Surrogate-model predictions for materials that may not exist

| Formula | Space group | Theory | Size of the spin polarisation at Fermi level [%] |
|---|---|---|---|
| Mg2SeIr2 | I4mm | ML-DFT (PBEsol) | 3.8 |
| Mn2PtRu | P4/mmm | ML-r2SCAN meta-GGA | 6.3 |